Estimated by a model fitted to DFT

bixbyite indium oxide, Cr in an interstitial position next to Na in an interstitial position
functional: surrogate HSE
remark: shallow levels aren't counted
transition level above valence band (+3/+2): 1.82 eV